Q: What does ML-DFT (PBEsol) give for Sc2LuTe (Pbcm)?
A: The bulk modulus is 68 GPa.

Q: What does ML-r2SCAN meta-GGA give for BMoPd12O2 (P4/mmm)?
A: The bulk modulus is 187 GPa.

Task: estimate the ML-r2SCAN+rVV10 result for ScZrAsP (P4/nmm).
Answer: bulk modulus 117 GPa

Task: estimate the ML-DFT (PBEsol) result for Mn3SbN (P-4m2).
Answer: bulk modulus 164 GPa

Q: What does ML-r2SCAN meta-GGA give for ordered Zr0.25Ti0.75Al2 (R3m)?
A: The bulk modulus is 121 GPa.

Task: estimate the ML-r2SCAN meta-GGA result for La2CuPN (P21/m).
Answer: bulk modulus 91 GPa

Task: estimate the ML-r2SCAN+rVV10 result for MgCd2As2 (P42/nmc).
Answer: bulk modulus 55 GPa

Q: What does ML-DFT (PBEsol) give for KSrZn2O6 (P4/mmm)?
A: The bulk modulus is 113 GPa.

Q: What does ML-r2SCAN meta-GGA give for CaCu3As4Rh3 (P3m1)?
A: The bulk modulus is 120 GPa.

Task: estimate the ML-r2SCAN+rVV10 result for BaZnNF (P4/nmm).
Answer: bulk modulus 88 GPa

Q: What does ML-r2SCAN meta-GGA give for VWNi2Pd2 (Pmm2)?
A: The bulk modulus is 233 GPa.

Q: What does ML-r2SCAN meta-GGA give for In4Pt2W11 (R-3m)?
A: The bulk modulus is 204 GPa.